Values estimated by a neural network for known or invented materials (not calculations)

formula	space group	case	functional	remark	result
Mg₂₆ZnS₂₇	No. 216	-	ML-r2SCAN, without spin-orbit coupling, over all directions	-	electron effective mass 0.30 electron masses
Sr₇H₁₂Cl₂	No. 36	-	ML-HSE06 hybrid DFT	-	electronic permittivity 3.42
BiAs3S6	P213	-	an ML model of an optimally tuned hybrid with spin-orbit coupling	-	predicted band gap 2.43 eV
Sc₁₂Zn₂CuAg₂Pd₄	No. 139	-	ML-r2SCAN meta-GGA	-	shear modulus 39.7 GPa
GaAs₀.₁₈₇₅Sb₀.₈₁₂₅/MgS₀.₀₆₂₅Se₀.₅₆₂₅Te₀.₃₇₅ on a (001) ZnTe substrate	-	-	ML-HSE06 + spin-orbit coupling	this method failed a lab check	hole barrier from the first layer into the second 1.68 eV
P3121 Te(10-10) on F-43m TiPtSn(110)	-	-	ML-r2SCAN+rVV10 with HSE06 band edges	-	valence offset (film less substrate) 0.25 eV
TiAl(101) deposited on Si₂N₂O(110) (sinoite structure)	-	-	ML-r2SCAN+rVV10 with HSE06 band edges	-	electron barrier 3.68 eV
YTaO₄	No. 13	W at the Ta position (W_{Ta})	ML-HSE06 hybrid DFT	further charges may be stable	transition level above valence band (0/-1) 4.64 eV
PdCu₃(100)/Ba₂PbO₄(001)	-	-	ML-r2SCAN+rVV10 with HSE06 band edges	this method failed a lab check	electron barrier -0.06 eV
Rh₂P/c-BN(110)	-	-	ML-r2SCAN with HSE06 band edges	this method failed a lab check	electron barrier 2.95 eV
amorphous silicon magnesium lanthanum oxynitride (Si₀.₆₄Mg₀.₃₃La₀.₀₃O₀.₆₁₅N₀.₆₉₃)	-	-	ML-r2SCAN meta-GGA	a learned potential made the glass	static dielectric constant 9.3
amorphous Hf77As13Ga10 oxide	-	-	ML-r2SCAN+rVV10	a learned potential made the glass	formation energy -3.31 eV/atom